Values estimated by a neural network for materials that may not exist (not calculations).

Within ML-HSE06, on the structure from r2SCAN, Rb3Ba5Al4P3O20 [P21] is found to have an ε_inf of 2.66.
Sr2Ca3O4Br2 [I4/mmm, No. 139] was studied in ML-HSE06, where its ε_inf equals 3.25.
Within ML-HSE06, SbLa2RuO6 [P-1, No. 2] is found to have an ε_inf of 5.45.
Within ML-HSE06, BaZnNF [P4/nmm, No. 129] is found to have an ε_inf of 4.53.
Within ML-HSE06, LaYAl2O6 [Pmc21, No. 26] is found to have an ε_inf of 3.91.
Tb2ZnS4 [Pnma, No. 62] was studied in ML-HSE06, where its ε_inf equals 5.23.
Within ML-HSE06, SrVF7 [P21/m, No. 11] is found to have an ε_inf of 2.60.
BeZn3S4 [I-42m] was studied in ML-r²SCAN, where its ε_inf equals 5.34.
Mg2Cd2Te3Se [C2, No. 5] was studied in ML-r²SCAN, where its ε_inf equals 5.86.
Ca4SiTe2 [Pnma, No. 62] was studied in ML-HSE06, where its ε_inf equals 8.6.
Pr3Si2O7Cl3 [P21, No. 4] was studied in ML-r²SCAN, where its ε_inf equals 3.55.
Within ML-HSE06, CaDy14SnS24 [R3] is found to have an ε_inf of 5.84.
GeClF [Pna21, No. 33] was studied in ML-r²SCAN, where its ε_inf equals 3.33.
Within ML-r²SCAN, SrSi7B7As7H42 [P3m1, No. 156] is found to have an ε∞ (r2SCAN) of 2.88.
MnScReO7 [P-3, No. 147] was studied in ML-r2SCAN+U and HSE06, where its ε_inf equals 4.39.
Within ML-HSE06, strontium sulfate [I41/a, No. 88] is found to have an ε_inf of 2.61.